Key facts about Rb₄Ag₃Bi₉Se₁₇
• ML-estimated band gap: 0.36 eV

Key facts about hexagonal NdHBr₂ (#194)
• ML-estimated band gap: 4.8 eV

Key facts about BaSe0.28H0.6S0.05N0.07 (Fm-3m)
• ML-estimated band gap: 2.2 eV